Machine-learning estimates, not calculations

| Crystal | Theory | Remark | Work of separation [J/m²] |
|---|---|---|---|
| Au(111)/V-terminated V3Si(111) (A15 type) | ML-estimated r2SCAN+rVV10 | this method has passed no lab check, and failed one on pairs that react | 3.42 |
| rhombohedral Pd20Te7(01-12)/tetragonal CoPt(001) interface | ML-estimated r2SCAN+rVV10 | - | 3.2 |
| cubic HoTl(100)/monoclinic Al2O3(100) interface | ML-estimated r2SCAN+rVV10 | this method failed a lab check: work of separation | 1.18 |
| hexagonal SrAg5(11-21)/monoclinic InNbO4(010) interface | ML-estimated r2SCAN+rVV10 | this method failed a lab check: work of separation | 1.33 |
| tetragonal Cu2ZnGeTe4(001)/orthorhombic PtGeSe(010) interface | ML-estimated r2SCAN+rVV10 | - | 0.8 |
| hexagonal YCo5(11-21)/hexagonal LaZn5(0001) interface | ML-estimated r2SCAN+rVV10 | - | 3.25 |
| Pm-3m TmTl(111) on Im-3m W(100) | ML-estimated r2SCAN+rVV10 | - | 3.24 |
| tetragonal TaP(001)/tetragonal TiAl3(101) interface | ML-estimated r2SCAN+rVV10 | - | 4.09 |